Machine-learning estimates for materials that may not exist (not simulated directly):

According to ML-r²SCAN, V₂O₃(SO₄)₂ (R32) has a predicted least direct gap of 1.69 eV.

At the ML-r²SCAN level, BNi₄Zn₅ (P4/mmm) shows a rms Fermi velocity of 5.42 ×10⁵ m/s.